# Values estimated by a neural network for possibly hypothetical materials

At the ML model of a dielectric-dependent hybrid + spin-orbit coupling level, the Ba0.5Sr0.5Zr0.25Ge0.75O3/KNbO3 heterojunction, pseudomorphic on K0.5Ag0.5TaO3(001) (remark: this method failed a lab check) shows a conduction band offset (KNbO3 relative to Ba0.5Sr0.5Zr0.25Ge0.75O3) of -1.31 eV.
At the ML-r²SCAN on a learned potential's paths level, vacancy-mediated sulfur self-diffusion in boron monosulfide in Pmma, orthorhombic (ion charge: 2, path: the easiest) shows a migration barrier Em of 1.76 eV.
According to an ML model of a dielectric-dependent hybrid + spin-orbit coupling, the SrSnxTi1−xO3 (x = 0.75)/PbTiO3 heterojunction, pseudomorphic on KTaO3(001) (remark: this method failed a lab check) has a valence band offset (SrSn0.75Ti0.25O3 relative to PbTiO3) of -1.57 eV.
At the ML-DFT (r2SCAN) level, Ba1 Li3 N4 P1 Sr1 in P2_1, monoclinic shows a static relative permittivity of 16.0.